ML estimates for real and hypothetical materials:

Within ML-HSE06, a (001)-oriented surface of La2YScS6 [P-1] (from the bulk band edges) is found to have an ionization energy of 5.4 eV.

The (20-1) surface of Tl2ZnBr4 [P21/m] (from the bulk band edges) was studied in ML-HSE06, where its ionization energy equals 6.6 eV.

A (010)-oriented surface of BiSb3H4F16 [P-1] (from the bulk band edges) was studied in ML-r²SCAN, where its ionization energy equals 8.3 eV.

Within ML-r²SCAN, the (001) surface of Ba5B4O10F2 [C2/c] (from the bulk band edges) is found to have an ionization energy of 5.0 eV.

The (11-1) surface of Sr3Mn2ReSi2H2O11 [P1] (from the bulk band edges) was studied in ML-HSE06, where its ionization energy equals 4.2 eV.

Within ML-HSE06, the (311) surface of Th2Ti2O7 [Fd-3m] (from the bulk band edges) is found to have an ionization energy of 3.8 eV.

A (011)-oriented surface of Au2CaF8 [I222] (from the bulk band edges) was studied in ML-HSE06, where its ionization energy equals 10.5 eV.

Within ML-HSE06, the (110) surface of BeAl2C2 [I-42d] (from the bulk band edges) is found to have an ionization energy of 5.4 eV.

A (001)-oriented surface of ordered BeTe0.6Se0.4 [I-4m2] (from the bulk band edges) was studied in ML-r²SCAN+rVV10, where its ionization energy equals 5.3 eV.

A (110)-oriented surface of Rb4TlFe2CuF12 [Fm-3m] (from the bulk band edges) was studied in ML-r²SCAN+U, where its ionization energy equals 4.8 eV.

The (010) surface of KGa2VO6 [C2/c] (from the bulk band edges) was studied in ML-HSE06, where its ionization energy equals 8.1 eV.

Within ML-r²SCAN, a (010)-oriented surface of Ca2ZrTi4O12 [P2_1/m] (from the bulk band edges) is found to have an ionization energy of 7.1 eV.

Within ML-r²SCAN, the (01-12) surface of BeGaAlO4 [R-3] (from the bulk band edges) is found to have an ionization energy of 7.3 eV.

Within ML-HSE06, a (100)-oriented surface of MgSi2Se5 [P2_1] (from the bulk band edges) is found to have an ionization energy of 6.5 eV.

Within ML-HSE06, a (20-1)-oriented surface of Pt2GeSe6 [C2/m] (from the bulk band edges) is found to have an ionization energy of 5.7 eV.

Within ML-r²SCAN+rVV10, a (100)-oriented surface of SrLaMnAlO6 [F-43m] (from the bulk band edges) is found to have an ionization energy of 5.0 eV.

A (100)-oriented surface of CsHf4O7N [P4_2/m] (from the bulk band edges) was studied in ML-r²SCAN, where its ionization energy equals 4.4 eV.

A (110)-oriented surface of Mg2GaSbN4 [Pmn2_1] (from the bulk band edges) was studied in ML-r²SCAN, where its ionization energy equals 5.2 eV.

Within ML-r²SCAN+U, the (01-12) surface of SrNiF6 [R-3m] (from the bulk band edges) is found to have an ionization energy of 9.7 eV.

A (100)-oriented surface of Hf3Pt3As4 [I-43d] (from the bulk band edges) was studied in ML-HSE06, where its ionization energy equals 5.1 eV.

Within ML-r²SCAN+rVV10, a (001)-oriented surface of Se2ZnSbP [P2_1/m] (from the bulk band edges) is found to have an ionization energy of 5.0 eV.

The (010) surface of CsCoMo2O8 [C2/m] (from the bulk band edges) was studied in ML-r²SCAN+U, where its ionization energy equals 8.0 eV.

Within ML-HSE06, a (110)-oriented surface of stannic oxide (SnO2) [P4_2/mnm] (from the bulk band edges) is found to have an ionization energy of 9.2 eV.

A (100)-oriented surface of RbSb3 [P-42_1m] (from the bulk band edges) was studied in ML-r²SCAN+rVV10, where its ionization energy equals 4.4 eV.

Within ML-r²SCAN+rVV10, a (011)-oriented surface of selenium monosulfide (SeS) [Cmcm] (from the bulk band edges) is found to have an ionization energy of 5.3 eV.

A (0001)-oriented surface of FeAlF6 [R-3] (from the bulk band edges) was studied in ML-HSE06, where its ionization energy equals 12.1 eV.

Within ML-r²SCAN, the (001) surface of LuTaO4 [P2/c] (from the bulk band edges) is found to have an ionization energy of 8.0 eV.

The (110) surface of LiGaTi2O6 [Cm] (from the bulk band edges) was studied in ML-r²SCAN, where its ionization energy equals 7.2 eV.

A (111)-oriented surface of Sr2Zn2As3 [C2/m] (from the bulk band edges) was studied in ML-HSE06, where its ionization energy equals 3.1 eV.

A (110)-oriented surface of Sn2Nb2O7 [Cmc2_1] (from the bulk band edges) was studied in ML-HSE06, where its ionization energy equals 6.3 eV.

A (001)-oriented surface of Mn2CrInO6 [P2_1/c] (from the bulk band edges) was studied in ML-HSE06, where its ionization energy equals 5.9 eV.

Within ML-r²SCAN+U, a (001)-oriented surface of MnAmSb2O8 [Cmmm] (from the bulk band edges) is found to have an ionization energy of 5.6 eV.